Estimates for ideal, clean interfaces

{"compound": "Pt(110) [Fm3̄m] on LiBr(110) [Fm3̄m]", "method": "estimated r²SCAN+rVV10", "remark": "this method failed a lab check: work of separation", "work of interfacial separation [J/m²]": 0.94}
{"compound": "R-3m KSmS2(10-14) on P-4m2 InGaAs2(100) [zincblende (110)]", "method": "estimated r²SCAN+rVV10", "work of interfacial separation [J/m²]": 0.58}
{"compound": "ThTe(110) [Pm3̄m] on BaH₂(100) [Pnma]", "method": "estimated r²SCAN+rVV10", "remark": "this method failed a lab check: work of separation", "work of interfacial separation [J/m²]": 1.23}
{"compound": "Fm-3m ZrB12(100) on R-3m CaCN2(01-12)", "method": "estimated r²SCAN+rVV10", "remark": "this method failed a lab check: work of separation", "work of interfacial separation [J/m²]": 1.17}
{"compound": "SmRh(110) [Pm3̄m] on GaN(110) [F4̄3m]", "method": "estimated r²SCAN+rVV10", "remark": "this method failed a lab check: work of separation", "work of interfacial separation [J/m²]": 2.5}
{"compound": "P6/mmm NbAu2(10-10) on Fd-3m YIr2(110)", "method": "estimated r²SCAN+rVV10", "work of interfacial separation [J/m²]": 4.9}
{"compound": "I4/mcm Zr2Si(001) on I4/mmm Mn2Au(001)", "method": "estimated r²SCAN+rVV10", "work of interfacial separation [J/m²]": 3.43}
{"compound": "V₂AlC(0001) [P6₃/mmc] on ScNiBi(110) [F4̄3m]", "method": "estimated r²SCAN+rVV10", "remark": "this method failed a lab check: work of separation", "work of interfacial separation [J/m²]": 3.2}